Approximate values from a learned model for possibly hypothetical materials (not calculations).

With ML-r²SCAN, we obtain for monoclinic Ca3Mg2RuF12 (C2/c) (at 300 kelvin) a phonon thermal conductivity of 2.6 W/m·K. Calculations on GdWO4Cl (C2/m) (at 300 K) with ML-r²SCAN yield a phonon thermal conductivity of 1.8 W/m·K. Calculations on orthorhombic Bi2TiO5 (Pnma) (at 300 kelvin) with ML-r²SCAN yield a phonon thermal conductivity of 1.6 W/m·K. Calculations on trigonal BiBTeO6 (P312) (at 300 kelvin) with ML-r²SCAN yield a phonon thermal conductivity of 5 W/m·K.